Estimated by a model fitted to DFT

film of tetragonal Ta2Si(101) on L12 NbIr3(100) / ML-estimated r²SCAN+rVV10 / work of separation 5.39 J/m²
film of pyrite-type PdAs2(110) on hexagonal ScB2(11-20) / ML-estimated r²SCAN+rVV10 / work of separation 2.37 J/m²
film of orthorhombic RuAs2(010) on chalcopyrite CuAlTe2(103) / ML-estimated r²SCAN+rVV10 / work of separation 1.03 J/m²
film of tetragonal CuAlSe2(110) on trigonal MgI2(01-11) / ML-estimated r²SCAN+rVV10 / work of separation 0.2 J/m²
film of orthorhombic YSi(001) on tetragonal Ta4N5(100) / ML-estimated r²SCAN+rVV10 / work of separation 2.16 J/m²
film of monoclinic Nb2O5(100) on rhombohedral MgPdF6(01-12) / ML-estimated r²SCAN+rVV10 / work of separation 0.63 J/m²
film of fcc Pd(110) on fluorite-type NiSi2(111) / ML-estimated r²SCAN+rVV10 / work of separation 4.17 J/m²
film of 413 MAX phase AlTi4N3(0001) on cubic Rb2PtCl6(111) / ML-estimated r²SCAN+rVV10 (remark: this method failed a lab check: work of separation) / work of separation 1.89 J/m²
film of orthorhombic GeAsSe(001) on rock-salt LiF(100) / ML-estimated r²SCAN+rVV10 / work of separation 0.21 J/m²
film of monoclinic Pt3Si(10-1) on hexagonal Zr5Si3(10-10) / ML-estimated r²SCAN+rVV10 / work of separation 4.9 J/m²
film of rhombohedral PdCoO2(01-15) on hexagonal MnAs(10-10) / ML-estimated r²SCAN+rVV10 / work of separation 1.87 J/m²
P-3m1 Ag2BaS2(10-11) on Fm-3m CsF(100) / ML-estimated r²SCAN+rVV10 / work of separation 0.48 J/m²
film of cubic LuRh2(111) on hexagonal Ti2InN(0001) / ML-estimated r²SCAN+rVV10 / work of separation 5.43 J/m²
film of orthorhombic InS(100) on tetragonal ZnSnP2(110) / ML-estimated r²SCAN+rVV10 / work of separation 0.81 J/m²
film of trigonal Tm2O2S(01-11) on tetragonal GeO2(100) / ML-estimated r²SCAN+rVV10 / work of separation 0.77 J/m²
film of orthorhombic V3B4(001) on orthorhombic BiInO3(110) / ML-estimated r²SCAN+rVV10 (remark: this method failed a lab check: work of separation) / work of separation 2.06 J/m²